Estimated by a model fitted to DFT

I4/mmm Pr2O2Te(103) on F-43m LiZnP(110) was studied in ML-predicted r2SCAN+rVV10, where its ideal work of separation (W_sep) equals 0.85 J/m^2.
Within ML-predicted r2SCAN+rVV10, cubic ZrC(100) grown on tetragonal TaMoN(001) is found to have an ideal work of separation (W_sep) of 1.68 J/m^2.
F-43m NiMnSb(111) on Pm-3m YbHg(110) was studied in ML-predicted r2SCAN+rVV10, where its ideal work of separation (W_sep) equals 2.18 J/m^2.
Within ML-predicted r2SCAN+rVV10, I41/amd LuPO4(110) on I41/amd ZrSiO4(110) is found to have an ideal work of separation (W_sep) of 1.36 J/m^2.
fcc Ag(111) grown on cubic NiAl(110) was studied in ML-predicted r2SCAN+rVV10, where its ideal work of separation (W_sep) equals 2.37 J/m^2.
Within ML-predicted r2SCAN+rVV10, cubic ZnFe2O4(100) grown on pyrite-type RuSe2(100) is found to have an ideal work of separation (W_sep) of 1.76 J/m^2.
orthorhombic ScAlN2(100) [wurtzite (11-20)] grown on orthorhombic SrZnO2(001) was studied in ML-predicted r2SCAN+rVV10, where its ideal work of separation (W_sep) equals 2.19 J/m^2.
Within ML-predicted r2SCAN+rVV10, C15 NdPt2(111) grown on hexagonal LaZn5(0001) is found to have an ideal work of separation (W_sep) of 3.31 J/m^2.